compound; symmetry; method; result
monoclinic ScZr2Zn6; C2/m, monoclinic; ML-r2SCAN meta-GGA; rms Fermi velocity 3.71 ×10⁵ m/s
NaZnFeCo4F14; Cmmm; ML-r²SCAN+U shifted to the HSE06 gap; refractive index at 589 nm (along c) 1.54
La2Pd5Zn5; Pmmm; ML-r2SCAN meta-GGA; elastic constant (C33) 174 GPa
orthorhombic C6CrAg5; Cmmm, orthorhombic; ML-r2SCAN meta-GGA; bulk over shear modulus 2.84